Predictions of a model fitted to DFT (not calculations):

With ML-HSE06 hybrid DFT, we obtain for monoclinic MnCr₂Ge₅Te₉ [#12] a predicted E_gap of 0.0 eV.
Calculations on Bi and In on each other's sites in InBi7O12 [P-1] (charge: 0) with ML-r2SCAN meta-GGA yield a formation energy of a pair of neighbouring anti-site defects of 0.9 eV.
Calculations on the 1L-MoTe₂–a-N₂O₅ interface with ML-r2SCAN with hybrid band edges (remark: a learned potential made the glass; this method failed a lab check) yield an electron tunneling barrier of 1.0 eV.
Calculations on a GaP₀.₆₈₇₅As₀.₃₁₂₅/In₀.₀₆₂₅Al₀.₉₃₇₅As₀.₄₃₇₅P₀.₅₆₂₅ heterostructure on a (001) InP substrate with ML-HSE06 with spin–orbit coupling (remark: this method failed a lab check) yield a valence band lineup (GaAs₀.₃₁₂₅P₀.₆₈₇₅ measured from In₀.₀₆₂₅Al₀.₉₃₇₅As₀.₄₃₇₅P₀.₅₆₂₅) of 0.5 eV.